Machine-learning estimates, not calculations

β-gallium oxide (#12), pair made of a vanadium interstitial defect and zinc incorporated on the gallium sublattice / ML-hybrid DFT (HSE06) / pair binding energy ((Zn_Ga-vanadiumᵢ) (q = +2) from Zn_Ga (q = -1) + vanadiumᵢ (q = +3), positive means attraction) 1.75 eV
polar orthorhombic HfO2, Na on Hf's site next to Y on Hf's site / ML-estimated HSE06 / binding energy (positive if they attract) (Fermi level at the host's own trapped hole's level) 0.51 eV
4H-SiC, Ti on Si's site next to interstitial C / ML-HSE06 / pair binding energy (Ti_Si(0) + C_i(+2) → Ti_Si–C_i(+2)) 0.91 eV
sapphire (Al2O3), Cu-on-Al substitution and substitutional Sn on the Al site on neighbouring sites / ML-HSE06 (remark: shallow levels aren't counted) / ε(+2/+1) referenced to the valence band edge 0.2 eV
wurtzite GaN, F_i defect next to Cl occupying one N site / ML-estimated HSE06 / binding energy at E_F = the valence band's top -0.07 eV